Surrogate-model predictions

Diffusion of interstitial Cu in C1 Si1 [P63mc] (4H, -1 charge state) was studied in estimated DFT-r2SCAN, where its migration barrier equals 1.5 eV.